compound	symmetry	system	method	result
rhombohedral Sn$_{2}$ZnSrO$_{6}$	R-3	-	ML-HSE	predicted bandgap energy 4.05 eV
hexagonal Sc$_{12}$SrS$_{19}$	P6$_{3}$/mmc	-	ML-r²SCAN	formation energy per atom -2.18 eV per atom
Sr6Co5O15	C2	(302) surface, from the bulk band edges	ML-r²SCAN	ionisation energy 4.97 eV
Tl(0001) on Nb2O5(110) (B-type pentoxide structure)	-	-	ML-r2SCAN+rVV10 with HSE06 band edges	n-type SBH 0.93 eV